Machine-learning estimates, not calculations

cubic MnS(100) grown on orthorhombic GeS(001) by ML-predicted r2SCAN+rVV10 → work of separation 0.5 J m-2
hexagonal NbN(10-10) grown on cubic LaH2(110) by ML-predicted r2SCAN+rVV10 → work of separation 1.9 J m-2
cubic CoSi2(110) grown on tetragonal MoSi2(001) by ML-predicted r2SCAN+rVV10 → work of separation 3 J m-2
Fddd TiGe2(001) on Pm-3m BaSnO3(100) by ML-predicted r2SCAN+rVV10 (remark: this method failed a lab check: work of separation) → work of separation 1.8 J m-2
Ir(001) on S-ended Ti2SC(0001) (211 MAX structure) by ML-predicted r2SCAN+rVV10 (remark: this method has passed no lab check, and failed one on pairs that react) → work of separation 2.7 J m-2
hexagonal Nb2AlC(10-10) grown on rhombohedral CuRhO2(10-14) by ML-predicted r2SCAN+rVV10 (remark: this method failed a lab check: work of separation) → work of separation 3.6 J m-2
monoclinic Pd7Se2(001) grown on cubic ZrMo2(110) by ML-predicted r2SCAN+rVV10 → work of separation 4.5 J m-2
orthorhombic V6Si5(010) grown on tetragonal Hf3Ge2(110) by ML-predicted r2SCAN+rVV10 → work of separation 4.1 J m-2